Machine-learning estimates, not calculations

{"compound": "baddeleyite-type hafnium oxide", "system": "C_{Hf}-S_{O}", "method": "surrogate hybrid DFT (HSE06)", "Eb for C_{Hf}′′ + S_{O}× ⇌ (C_{Hf}–S_{O})′′ (energy cost of separating the pair) [eV]": 2.27}